# Surrogate-model predictions for materials that may not exist

Formula, Method, Shortest film–substrate distance [Å]
MgAl2O4 (100)/BaWO4 (001), ML-r²SCAN+rVV10, 1.88
Fm-3m LiF(100) on R-3m CuGaO2(11-20), ML-r²SCAN+rVV10, 1.97